Estimates for ideal, clean interfaces

Q: What does ML-predicted r2SCAN+rVV10 give for Ti (10-10) on top of KTaO3 (100) (remark: this method failed a lab check: work of separation)?
A: The separation work is 1.04 J/m2.

Task: estimate the ML-predicted r2SCAN+rVV10 result for Ta3B2 (111) on top of Au (110).
Answer: separation work 3.69 J/m2

Q: What does ML-predicted r2SCAN+rVV10 give for NbIr (101) on top of Y2C (0001)?
A: The separation work is 3.16 J/m2.

Q: What does ML-predicted r2SCAN+rVV10 give for Ag (110) on top of ThRh3 (100)?
A: The separation work is 2.79 J/m2.

Task: estimate the ML-predicted r2SCAN+rVV10 result for BiTi8O7 (010) on top of Cu2O (111) (remark: this method failed a lab check: work of separation).
Answer: separation work 1.66 J/m2

Q: What does ML-predicted r2SCAN+rVV10 give for P213 CoSi(100) on Pnnm In4Te3(010) (remark: this method failed a lab check: work of separation)?
A: The separation work is 0.86 J/m2.

Q: What does ML-predicted r2SCAN+rVV10 give for YP (100) on top of Co2B (101)?
A: The separation work is 2.57 J/m2.

Q: What does ML-predicted r2SCAN+rVV10 give for I41/amd GdVO4(100) on I41/a ZrGeO4(112)?
A: The separation work is 1.84 J/m2.